Estimated by a model fitted to DFT

Task: estimate the ML-predicted r2SCAN+rVV10 result for NbAs (001) (I4_1md) on an YPd3 (110) (Pm-3m) substrate.
Answer: work of separation 3.92 J/m²